Calculated results with some random noise added

Task: estimate the approximate HSE06 result for the C_O-W_Hf complex in m-hafnium oxide (remark: the host may rearrange around C_O–W_Hf(+7); C_O–W_Hf(+7) may not be converged; C_O–W_Hf can rearrange into a lower defect).
Answer: complex binding energy (positive if bound) for (C_O-W_Hf)⁷⁺ from C_O⁵⁺ + W_Hf²⁺ -0.98 eV